# ML estimates (not first-principles results)

With ML-HSE06+SOC, we obtain for the In0.0625Al0.0625Ga0.875Sb/Zn0.25Cd0.75S0.4375Te0.5625 interface, coherently strained to (001)-oriented GaSb (remark: this method failed a lab check) a hole barrier from the first layer into the second of 1.01 eV.
Calculations on the InxAl1−xAs (x = 0.75)/In0.6875Al0.125Ga0.1875As interface, coherently strained to (001)-oriented GaSb with ML-HSE06+SOC (remark: this method failed a lab check) yield a hole barrier from the first layer into the second of -0.09 eV.
Calculations on the InxGa1−xP (x = 0.25)/Cd0.1875Mg0.8125S0.125Se0.875 interface, coherently strained to (001)-oriented InP with ML-HSE06+SOC (remark: this method failed a lab check) yield a hole barrier from the first layer into the second of 1.36 eV.
With ML-HSE06+SOC, we obtain for the Si0.53125Ge0.40625Sn0.0625/Si0.8125Ge0.125Sn0.0625 interface, coherently strained to (001)-oriented Si0.5Ge0.5 (remark: this method failed a lab check) a hole barrier from the first layer into the second of 0.24 eV.
Calculations on the HgxZn1−xSe (x = 0.375)/AlAs1−xSbx (x = 0.4375) interface, coherently strained to (001)-oriented InP with ML-HSE06+SOC (remark: this method failed a lab check) yield a hole barrier from the first layer into the second of -0.54 eV.
With ML-HSE06+SOC, we obtain for the CdS1−xTex (x = 0.4375)/HgxMg1−xSe (x = 0.25) interface, coherently strained to (001)-oriented Hg0.25Mg0.75Se (remark: this method failed a lab check) a hole barrier from the first layer into the second of 0.76 eV.
Calculations on the InxAl1−xSb (x = 0.375)/ZnxMg1−xTe (x = 0.9375) interface, coherently strained to (001)-oriented CdTe with ML-HSE06+SOC (remark: this method failed a lab check) yield a hole barrier from the first layer into the second of 0.38 eV.
With ML-HSE06+SOC, we obtain for In0.3125Ga0.6875As/Si0.6875Ge0.3125 on InP(110) (remark: this method failed a lab check) a hole barrier from the first layer into the second of -0.17 eV.
Calculations on the InxAl1−xSb (x = 0.4375)/In0.25Al0.375Ga0.375As interface, coherently strained to (001)-oriented InP with ML-HSE06+SOC (remark: this method failed a lab check) yield a hole barrier from the first layer into the second of 0.87 eV.
With ML-HSE06+SOC, we obtain for the AlSb/GaAs1−xSbx (x = 0.8125) interface, coherently strained to (001)-oriented InP (remark: this method failed a lab check) a hole barrier from the first layer into the second of -0.30 eV.
With ML-HSE06+SOC, we obtain for the In0.25Al0.1875Ga0.5625As/InxAl1−xP (x = 0.625) interface, coherently strained to (001)-oriented GaAs (remark: this method failed a lab check) a hole barrier from the first layer into the second of 0.62 eV.
Calculations on the Al0.5625Ga0.4375As0.4375Sb0.5625/In0.1875Al0.25Ga0.5625As0.3125Sb0.6875 interface, coherently strained to (001)-oriented In0.5Al0.5As with ML-HSE06+SOC (remark: this method failed a lab check) yield a hole barrier from the first layer into the second of -0.35 eV.